None of the values below was calculated or measured; each is a machine-learned estimate of what the named method would yield. Some random noise has been added.

Property: segregation energy per dopant atom; system: the Sc_i defect located at the Si(111)/Fe₃Si boundary (remark: an idealized interface); ML-estimated r2SCAN meta-GGA value: about -3.1 eV.
According to ML-estimated r2SCAN meta-GGA, the interfacial segregation energy for substitutional indium at the interface of a-Si₀.₇Ge₀.₃O₂ on Si(100) (remark: an idealized interface; a learned potential made the glass) equals -0.9 eV.
We report the ML-estimated r2SCAN meta-GGA segregation energy per dopant atom for substitutional zinc on the Si site at the junction of Al and Si(110) (remark: an idealized interface) as -1.5 eV.
Here the segregation energy for oxygen at an interstitial site at the boundary between Si(100) and a film of ScZn (remark: an idealized interface) is given by ML-estimated r2SCAN meta-GGA as about -1.79 eV.
If you need the solute segregation energy (energy with the dopant at its preferred interface site less that with it in the semiconductor) for arsenic occupying one Si site at the interface between YGe and Si(100) (remark: an idealized interface), ML-estimated r2SCAN meta-GGA gives -1.2 eV.
Turning to substitutional selenium on the Si site at the interface of Be on Si(110) (remark: an idealized interface), the ML-estimated r2SCAN meta-GGA dopant segregation energy (best interface site relative to the semiconductor interior, negative if the interface is preferred) amounts to -2.0 eV.
For reference, the ML-estimated r2SCAN meta-GGA segregation energy (energy change on moving the dopant from inside the semiconductor to its most stable interface site) for Cd on Si(110) with interstitial tungsten at the interface (remark: an idealized interface) is -0.84 eV.
If ML-estimated r2SCAN meta-GGA is used for phosphorus on a host lattice site at the plane of contact between a-Hf₀.₅Zr₀.₅O₁.₄₅N₀.₃₆ and Si(100) (remark: an idealized interface; a learned potential made the glass), the resulting dopant segregation energy (best interface site relative to the semiconductor interior, negative if the interface is preferred) is -0.9 eV.
The table lists the ML-estimated r2SCAN meta-GGA segregation energy (dopant energy at the best interface site minus that inside the semiconductor) for nitrogen at an interstitial site at the interface of Si(100) with an overlayer of a-Hf₀.₅Zr₀.₅O₁.₄₅N₀.₃₆ (remark: an idealized interface; a learned potential made the glass) as about -1.34 eV.
Based on ML-estimated r2SCAN meta-GGA, the segregation energy for the Se_Si substitutional defect located at the Si(100)/NiZn boundary (remark: an idealized interface) is estimated at about -1.48 eV.
Within ML-estimated r2SCAN meta-GGA, the dopant segregation energy (best interface site relative to the semiconductor interior, negative if the interface is preferred) for a single sodium interstitial at the boundary between Si(100) and a film of a-HfTiO₄ (remark: an idealized interface; a learned potential made the glass) comes to -3.86 eV.
This section concerns lithium at an interstitial site at the Si(100) face beneath a layer of a-Zr₀.₆Tm₀.₄O₁.₅₄N₀.₁₇ (remark: an idealized interface; a learned potential made the glass), whose interface segregation energy (referenced to the dopant inside the semiconductor, negative if the best interface site attracts it) in ML-estimated r2SCAN meta-GGA is about -3.1 eV.
The ML-estimated r2SCAN meta-GGA functional places the segregation energy (minimum dopant energy over interface sites minus its energy within the semiconductor) for the Zn_Si substitutional defect at the plane of contact between Sn and Si(110) (remark: an idealized interface) at -1.68 eV.
